These calculated values have been blurred a little, so none is exact.

If approximate HSE is used for Co diffusing interstitially in rutile TiO2 (q=+3) (remark: 1 of the search's elastic bands or relaxations gave no result, which could hide a lower path; The test that the top is a first-order saddle didn't settle; At the highest saddle the closed shell isn't the lowest electronic state; If the spin changes on the way, to 2 unpaired electrons, the barrier in r2SCAN could be as low as 1.09 eV; If the spin changes on the way, to 2 unpaired electrons, the barrier in HSE06 could be as low as 0.88 eV; If the spin changes on the way, to 4 unpaired electrons, the barrier in r2SCAN in the smaller cell could be as low as 1.37 eV), the resulting migration barrier (along [0 0 1]) is about 1.74 eV.
We report the approximate r²SCAN migration barrier (in all three dimensions) for La diffusing interstitially in rutile TiO2 (q=+3) (remark: The r2SCAN search in the smaller supercell gave a path whose top lies 0.3 eV above this path's highest saddle in that same cell; r2SCAN's barrier changed by -0.38 eV from the smaller supercell to the larger, so it may not be converged in the cell's size; In r2SCAN a form with the displaced host atom further from the guest, or the host further rearranged, lies up to 0.7 eV below the lowest compact form) as about 1.2 eV.
For Ru diffusing interstitially in zinc blende ZnS (q=+2) (remark: If the spin changes on the way, to 2 unpaired electrons, the barrier in r2SCAN in the smaller cell could be as low as 1.80 eV; If the spin changes on the way, to 4 unpaired electrons, the barrier in r2SCAN could be as low as 1.71 eV; If the spin changes on the way, to 4 unpaired electrons, the barrier in HSE06 could be as low as 1.87 eV), the approximate HSE migration barrier (in all three dimensions) is about 2.30 eV.
This section concerns B migration by the interstitial mechanism in YOF (R-3m, rhombohedral, charge +3) (remark: In r2SCAN a form with the displaced host atom further from the guest, or the host further rearranged, lies up to 0.2 eV below the lowest compact form; In r2SCAN the search met a form with two or more host atoms on other elements' sites, 1.2 eV under the path's top), whose migration barrier (within the (0 0 1) plane) in approximate r²SCAN is about 0.73 eV.
If you need the migration barrier (in all three dimensions) for the S–vacancy pair moving on the O sublattice in zircon-type HfSiO4 (q=+2), approximate HSE gives about 2.3 eV.
At the approximate r²SCAN level, the migration barrier (in all three dimensions) for O diffusing interstitially in ZnTe (q=-2) is about 1.76 eV.
For Pd migration by the interstitial mechanism in Cu2O (Pn-3m, cuprite, charge 0), the migration barrier (in all three dimensions) at the approximate HSE level of theory is about 0.28 eV.
Turning to Li diffusing interstitially in rhombohedral YOF (q=+1) (remark: The lowest form's or the saddle's largest moves, in the smaller cell and then in HSE06, add up to over 0.8 Å, so HSE06's value is less sure), the approximate r²SCAN migration barrier (within the (0 0 1) plane) amounts to about 2.22 eV.
Property: migration barrier (along [0 1 0]); system: the Cr–vacancy pair moving on the Ni sublattice in orthorhombic NiSi; approximate r²SCAN value: 2.1 eV.
We report the approximate r²SCAN migration barrier (in all three dimensions) for Ni diffusing interstitially in 3C-SiC (q=0) as about 2.63 eV.
